# Output of a DFT surrogate for possibly hypothetical materials (not first-principles results)

V3Co4As4 in Pm | ML-r²SCAN | stiffness coefficient c13 95 GPa
InMoAu4Al2 in R-3m | ML-r²SCAN | stiffness coefficient c13 94 GPa
Sc6Ti9CuIr2 in R-3m | ML-r²SCAN | stiffness coefficient c13 76 GPa
Zn4Te3P4Se9 in R3 | ML-r²SCAN+rVV10 | stiffness coefficient c13 10 GPa
La2ZnAl3 in P63/mmc | ML-r²SCAN | stiffness coefficient c13 42 GPa
TiV5C4 in C2/m | ML-r²SCAN | stiffness coefficient c13 145 GPa
SrLaGe2Ru2 in P-1 | ML-r²SCAN | stiffness coefficient c13 36 GPa
Sr2Ca6Mn8O23 in Pmm2 | ML-r²SCAN+U | stiffness coefficient c13 110 GPa